ML-r2SCAN+U predicts that CuNiV4O12 (C2) has an effective mass of electrons of 10.4 mₑ.